{"formula": "Al48Ge11SiO96", "sg": "C2/m", "case": "(31-2) slab", "xc": "ML-r2SCAN+rVV10", "E_vac − E_VBM [eV]": 7.12}
{"formula": "CaSi(PO4)2", "sg": "P4/nbm", "case": "yttrium-on-calcium substitution", "xc": "ML-DFT-HSE06", "remark": "further charges may be stable", "trap level Et − Ev (+1/0) [eV]": 6.45}
{"formula": "Pd(111)–Li-terminated LiAlO2(101) interface", "xc": "ML-r2SCAN+rVV10 with HSE06 band edges", "Schottky barrier Φn [eV]": 3.38}
{"formula": "MgAgF3", "sg": "Pnma", "case": "(001) surface, from the bulk band edges", "xc": "ML-DFT-r2SCAN", "E_vac − E_VBM [eV]": 6.59}